Within ML-DFT (r2SCAN), the NbPSi(102) surface [P4/nmm] is found to have a workfunction of 4.51 eV.

A (113) slab of Sr-Ni-Ga compound SrNiGa$_{6}$ [P4/mmm] was studied in ML-DFT (r2SCAN), where its workfunction equals 3.93 eV.

Within ML-DFT (r2SCAN), the (103) surface of Zr2Nb8In2N5 [I-4m2] is found to have a workfunction of 3.66 eV.

A (10$\bar{1}$1) slab of Zr-Ga-Ti compound Zr$_{4}$GaTi$_{2}$ [P6$_{3}$/mmc] was studied in ML-DFT (r2SCAN), where its workfunction equals 3.64 eV.

A (101) slab of La-Co-Cu-Ga compound LaCoCuGa$_{2}$ [P4/nmm] was studied in ML-DFT (r2SCAN), where its workfunction equals 2.98 eV.

A (110) slab of Pt-Au-In compound Pt$_{5}$Au$_{4}$In [Cmmm] was studied in ML-DFT (r2SCAN), where its workfunction equals 5.16 eV.

A (10$\bar{1}$0) slab of tantalum zinc carbide Ta$_{2}$ZnC [P6$_{3}$/mmc] was studied in ML-r²SCAN+rVV10, where its workfunction equals 4.19 eV.

Within ML-DFT (r2SCAN), a (100) slab of copper iridium telluride CuIr$_{2}$Te$_{4}$ [Fd$\bar{3}$m] is found to have a workfunction of 4.87 eV.

Within ML-r²SCAN+rVV10, a (0001) slab of strontium platinum copper antimonide Sr$_{2}$PtCuSb$_{2}$ [P$\bar{6}$m2] is found to have a workfunction of 1.68 eV.

A (411) slab of iron arsenide Fe$_{5}$As$_{4}$ [I4/mmm] was studied in ML-DFT (r2SCAN), where its workfunction equals 4.70 eV.

A (021) slab of Mg-Pt-Cu compound Mg$_{3}$Pt$_{2}$Cu [Cmmm] was studied in ML-DFT (r2SCAN), where its workfunction equals 3.80 eV.

the AcV$_{4}$Ge$_{3}$PdC$_{4}$(110) surface [I4/mmm] was studied in ML-DFT (PBEsol), where its workfunction equals 3.80 eV.